Estimates for ideal, clean interfaces

| compound | theory | work of separation [J/m²] |
|---|---|---|
| FeF2 (001)/BP (100) junction | ML-estimated r2SCAN+rVV10 | 2.76 |
| Zr3Ge (100)/Hf3Ge (100) junction | ML-estimated r2SCAN+rVV10 | 4.43 |
| I41/amd TbVO4(100) on R-3m RbSmO2(0001) | ML-estimated r2SCAN+rVV10 | 0.58 |
| InAs (100)/CuInSe2 (110) junction | ML-estimated r2SCAN+rVV10 | 0.71 |